Surrogate-model predictions

{"formula": "face-centered cubic Ni(100)/tetragonal SnO(001) stack", "xc": "surrogate r2SCAN+rVV10", "remark": "this method failed a lab check: work of separation", "work of separation (WoS) [J/m²]": 1.99}
{"formula": "fcc Pd(110)/trigonal PtSe2(0001) stack", "xc": "surrogate r2SCAN+rVV10", "work of separation (WoS) [J/m²]": 1.71}
{"formula": "Fd-3m HfMo2(110) on Pnma GeS(001)", "xc": "surrogate r2SCAN+rVV10", "remark": "this method failed a lab check: work of separation", "work of separation (WoS) [J/m²]": 3.47}
{"formula": "TiN(001)–TiAl-terminated Ti3AlC(001) interface", "xc": "surrogate r2SCAN+rVV10", "remark": "this method has passed no lab check, and failed one on pairs that react", "interfacial cleavage energy [J/m²]": 1.75}